Learned estimates of DFT results (not simulated directly).

We ran ML-r²SCAN shifted to the HSE06 gap on CsHg₂O₂ (P1̄, No. 2) and found that its birefringence at long wavelengths is 0.35.
When LuCu6Ta7O22 (P-1) is calculated with ML-DFT (r2SCAN), the mean longitudinal polar phonon is 59.8 meV.
We ran ML-DFT (r2SCAN) on Al₂₂Mg₃N₂₄ (P3̄m1, No. 164) and found that its Young's modulus is 331 GPa.
We ran ML-DFT (r2SCAN) on C₂FePr (Amm2, No. 38) and found that its elastic constant (C11) is 236 GPa.